# Learned estimates of DFT results for real and hypothetical materials

[ML-r2SCAN+rVV10] tetragonal Na2InAlTe4 [I-4, tetragonal], absolute temperature 300 K: κ_L (isotopically pure) = 0.69 W/m·K
[ML-r2SCAN+U and HSE06] CoSiO3 [C2/c]: high-frequency relative permittivity = 3.15
[ML-DFT (r2SCAN)] cubic Li2AgIn [F-43m, cubic]: formation enthalpy = -0.29 eV atom⁻¹
[ML-DFT (r2SCAN)] orthorhombic Sc10FeCu12Ag14 [Aea2, orthorhombic]: ħω_p = 2.92 eV
[ML-r2SCAN+rVV10 with HSE06 band edges] monolayer MoSe2 on a TaC(100) electrode (remark: this method failed a lab check): n-type Schottky barrier = 0.30 eV
[ML-DFT (r2SCAN)] YSc2PdO [P4/mmm], Y and Pd on each other's sites, charge: 0: antisite pair formation energy (nearby sites) = 3.17 eV
[ML-DFT (r2SCAN)] hexagonal Zr4BC2Te [P-6m2, hexagonal]: rigidity modulus = 111 GPa
[ML-r2SCAN+rVV10 with HSE06 band edges] monolayer ZrNCl on an In(001) electrode (remark: this method failed a lab check): n-type Schottky barrier = 0.18 eV
[ML-r2SCAN+rVV10] amorphous La70Mg15Hf11Zr4 oxide (remark: a learned potential made the glass): E_form = -3.60 eV atom⁻¹
[ML-r2SCAN+rVV10] NdAlO3(01-12)/In2O3(100) junction (remark: this method failed a lab check): work per unit area to separate the interface into two free surfaces = 2.36 J m-2
[ML-r2SCAN+rVV10 with HSE06 band edges] CuAl(11-2)/Ba2NF(10-14) (remark: this method failed a lab check): n-type Schottky barrier = 0.34 eV
[ML-DFT (r2SCAN)] amorphous (TiO2)0.78(Ga2O3)0.22 (remark: a learned potential made the glass): estimated band gap E_g including band-tail states = 2.95 eV
[ML-HSEsol] triclinic Fe2ZnLaSi2As5S [P1, triclinic] (remark: without LO-TO splitting): top zone-centre optical mode = 488 cm⁻¹
[ML-r2SCAN+rVV10] monoclinic Ca9AlCd3Bi3S3N4 [C2, monoclinic]: K_0 = 58 GPa
[ML-DFT (r2SCAN)] Ti with K in solid solution (450 K): Gibbs energy of GB segregation = -0.56 eV
[ML-DFT (r2SCAN)] triclinic Sr2LaBiO6 [P1, triclinic]: static ε_r = 17.1